Ra2HfP4IrO16 (space group No. 36) / ML-DFT (r2SCAN) / effective hole mass 11.2 m0
ZnMn2O4 (space group No. 8) / ML-r²SCAN+U / effective hole mass 2.34 m0
NaSrAlF6 (space group No. 33) / ML-DFT (r2SCAN) / effective hole mass 25.0 m0
CsKEu2Bi2 (space group No. 99) / ML-r²SCAN+rVV10 / effective hole mass 38 m0
CaV4O6 (space group No. 15) / ML-DFT (r2SCAN) / effective hole mass 4.1 m0
MgTiMoO6 (space group P21/m) / ML-DFT (r2SCAN) / effective hole mass 3.4 m0
Li2BaSnTe4 (space group I-42m) / ML-r²SCAN+rVV10 / effective hole mass 0.59 m0
Rb2PtN2 (space group No. 71) / ML-r²SCAN+rVV10 / effective hole mass 0.87 m0
Bi4Fe2O9 (space group No. 1) / ML-r²SCAN+U / effective hole mass 3.9 m0
CsSrAsO3 (space group No. 198) / ML-DFT (r2SCAN) / effective hole mass 8.8 m0
Ca3MnRuO6 (space group No. 15) / ML-r²SCAN+U / effective hole mass 5.2 m0
BaAl2MoO6 (space group No. 15) / ML-r²SCAN+U / effective hole mass 8.5 m0